Machine-learning estimates, not calculations

1. HfZrO₄ (Pc, #7), Li–Na defect pair (Li_{Hf}–Na_{Hf}), ordered alloy structure: ML-HSE06 binding energy (positive if they attract) (between neutral defects) 1.52 eV
2. rhombohedral LaAlO3 (R-3c), Lu on Al's site next to Mg on La's site: ML-HSE06 (remark: shallow levels aren't counted) transition level above valence band (0/-1) 0.66 eV